Learned estimates of DFT results (not simulated directly)

According to ML-GW (G0W0 from r2SCAN), orthorhombic Lu$_{6}$GaBiCO$_{14}$ [Pnma] has an estimated band gap E$_{g}$ of 4.85 eV.

At the ML-HSE06 level, monoclinic Ag$_{6}$Re$_{2}$O$_{8}$TeSe [P2$_{1}$] shows an estimated band gap E$_{g}$ of 2.02 eV.

At the ML-HSE06 level, monoclinic Ca$_{2}$YUIn$_{6}$ [P2$_{1}$/c] shows an estimated band gap E$_{g}$ of 0.00 eV.

At the ML-HSE06 level, rhombohedral Rb$_{5}$In$_{4}$N$_{6}$ [R$\bar{3}$m] shows an estimated band gap E$_{g}$ of 0.00 eV.

At the ML-HSE06 level, Sr2InAlO5 [Cmc21] shows an estimated band gap E$_{g}$ of 4.37 eV.

At the ML-HSE06 level, monoclinic Li$_{8}$Be$_{4}$Si$_{3}$PdSe$_{16}$ [P2$_{1}$] shows an estimated band gap E$_{g}$ of 1.37 eV.

According to ML-HSE06, Au2RbHgCl6 [Fm-3m] has an estimated band gap E$_{g}$ of 0.00 eV.

According to ML-DD-r2SCANH with spin-orbit coupling, monoclinic potassium ytterbium tungstate [C2/c] has an estimated band gap E$_{g}$ of 5.44 eV.

According to ML-HSE06, monoclinic Cs$_{3}$ZnVSe$_{5}$ [C2/m] has an estimated band gap E$_{g}$ of 1.67 eV.

According to ML-HSE06, tetragonal ScHfPt$_{2}$SiBi [P$\bar{4}$m2] has an estimated band gap E$_{g}$ of 0.89 eV.

According to ML-HSE06, orthorhombic GeSb$_{2}$Se$_{3}$S [Pmna] has an estimated band gap E$_{g}$ of 1.03 eV.

At the ML-HSE06 level, C12H16Cl4N2O6Pd [P-1] shows an estimated band gap E$_{g}$ of 2.91 eV.

At the ML-HSE06 level, trigonal Li$_{6}$ZrCr$_{6}$WO$_{26}$ [P$\bar{3}$1c] shows an estimated band gap E$_{g}$ of 3.81 eV.

At the ML-HSE06 level, triclinic C$_{22}$F$_{22}$N$_{4}$ [P$\bar{1}$] shows an estimated band gap E$_{g}$ of 2.99 eV.

According to ML-HSE06, trigonal NiIrAsO$_{6}$ [P$\bar{3}$1c] has an estimated band gap E$_{g}$ of 0.66 eV.

At the ML-HSE06 level, monoclinic Ba$_{2}$CeS$_{4}$ [P2$_{1}$/m] shows an estimated band gap E$_{g}$ of 1.95 eV.

At the ML-HSEsol level, Na2SrBe2F8 [R-3m] shows an estimated band gap E$_{g}$ of 9.66 eV.

At the ML-HSE06 level, Sr7Mn4O13 [P21/c] shows an estimated band gap E$_{g}$ of 3.60 eV.

According to ML-HSE06, tetragonal Pr$_{2}$Mn$_{3}$CoGe$_{4}$ [P$\bar{4}$m2] (remark: 4f levels left out) has an estimated band gap E$_{g}$ of 0.00 eV.

According to ML-PBE0, tetragonal Ti$_{8}$SbSi$_{7}$O$_{32}$ [I$\bar{4}$] has an estimated band gap E$_{g}$ of 1.97 eV.

At the ML-HSE06 level, hexagonal TiTa$_{3}$S$_{6}$ [P6$_{3}$/mcm] shows an estimated band gap E$_{g}$ of 0.00 eV.

At the ML-DD-r2SCANH level, GaZr2NbO8 [I-42m] shows an estimated band gap E$_{g}$ of 5.05 eV.

According to ML-HSE06, Hg3AsSe4I [P63mc] has an estimated band gap E$_{g}$ of 1.89 eV.

According to ML-HSE06, KAl7O2N6 [I-4m2] has an estimated band gap E$_{g}$ of 4.77 eV.

According to ML-HSE06, orthorhombic MnAlVPN$_{4}$ [Imm2] has an estimated band gap E$_{g}$ of 0.31 eV.

According to ML-HSE06, orthorhombic BaLaAgSeS$_{2}$ [Cmcm] has an estimated band gap E$_{g}$ of 2.56 eV.

According to ML-HSE06, tetragonal In$_{2}$CrBr$_{4}$ [P4/mmm] has an estimated band gap E$_{g}$ of 1.57 eV.

At the ML-DD-r2SCANH with spin-orbit coupling level, orthorhombic Fr$_{2}$Pd$_{3}$Te$_{4}$ [Fmmm] shows an estimated band gap E$_{g}$ of 1.36 eV.

At the ML-HSE06 level, Cs2RbLaF6 [C2/m] shows an estimated band gap E$_{g}$ of 8.00 eV.

At the ML-G0W0 with spin-orbit coupling level, trigonal Pr$_{3}$Ga$_{5}$SiO$_{14}$ [P321] (remark: 4f levels left out) shows an estimated band gap E$_{g}$ of 6.18 eV.

According to ML-HSE06, tetragonal RbCuF$_{4}$ [I4/mcm] has an estimated band gap E$_{g}$ of 4.15 eV.

According to ML-G0W0 with spin-orbit coupling, rhombohedral cadmium zirconate [R3c] has an estimated band gap E$_{g}$ of 4.72 eV.